- Im-3 IrP3(100) on P63/mmc SrCuAs(10-10): ML-r²SCAN+rVV10 with HSE06 band edges valence offset (film less substrate) 0.22 eV
- Li4Cr2CuAgF12 (P-1, No. 2): ML-r²SCAN+U shear modulus 27.1 GPa
- Mn2Al3 (P4132): ML-r²SCAN shear modulus 63 GPa
- interface of CdSe with In0.25Al0.6875Ga0.0625P0.3125Sb0.6875, (110) orientation, at the in-plane lattice constant of InP: ML-HSE06 with spin–orbit coupling (remark: this method failed a lab check) hole barrier from the first layer into the second -1.12 eV